Machine-learning estimates, not calculations

Within ML-DFT-HSE06, In at the Zr position adjacent to N at the O position (In_{Zr}–N_{O}) in monoclinic zirconia (P2₁/c) is found to have a binding energy Eb for neutral defects (isolated defects minus complex) of 1.95 eV. Within ML-predicted DFT-HSE06, interstitial Cr next to interstitial F in α-Al2O3 (R-3c) is found to have a binding energy Eb for Crᵢ¹⁺ + Fᵢ¹⁻ → (Crᵢ–Fᵢ)⁰ (isolated defects minus complex) of 0.83 eV. Within ML-DFT-HSE06, Cu at the Hf position adjacent to In at the Hf position (Cu_{Hf}–In_{Hf}) in monoclinic hafnium oxide (P2₁/c) is found to have a binding energy Eb for neutral defects (isolated defects minus complex) of 0.98 eV. Cl on O's site next to Hf on In's site in bixbyite In2O3 (Ia-3) was studied in ML-predicted DFT-HSE06, where its binding energy Eb for n-type limit, EF = Ec (isolated defects minus complex) equals -0.63 eV.